1. Al2Zn2IrRh (space group I4/mmm): ML-r²SCAN modulus of rigidity 86 GPa
2. amorphous SiO2/HfO2 with an oxide layer of 75% Na and 25% Sn: ML-r²SCAN (remark: a learned potential made the glass; this method failed a lab check; the HfO2 is largely crystalline) V_t shift -1.262 V
3. RbKAg2 (space group Cmcm), (021) slab: an ML model of the study of adsorption in HSE06+D4 (starting from r²SCAN+rVV10's structures) COOH adsorption energy (HSE06+D4) -1.11 eV
4. amorphous Si53Mg22Y17Ti8 oxynitride with 31% N: an ML model of a learned potential ρ_mass 3.31 g/cm3
5. Ra2YBiO6 (space group Fm-3m), (111) slab, from the bulk band edges: ML-HSE IP 4.78 eV
6. Zn3FeNi4Mo9W12 (space group Cmce): ML-r²SCAN free-carrier plasma frequency 2.77 eV
7. Ir2Be (space group P-3m1), (0001) slab: ML-r²SCAN surface energy γ 1.76 J/m²
8. Pt (111) deposited on Cs2O (0001): ML-r²SCAN+rVV10 with HSE06 band edges (remark: this method failed a lab check) n-SBH 1.68 eV
9. Nb2Rh5Pt5 (space group C2/m), (133) slab: ML-r²SCAN electron work function 5.05 eV
10. C15H17F2NO (space group P-1): ML-HSE06+D3 estimated energy band gap 4.60 eV
11. bilayer MoPBr3: ML-r²SCAN+rVV10 (remark: this method failed a lab check) work of separation W_sep 0.204 J/m²
12. Cu4ZnAl (space group P4/nmm), (101) surface: ML-RPBE E_ad of N using RPBE 0.65 eV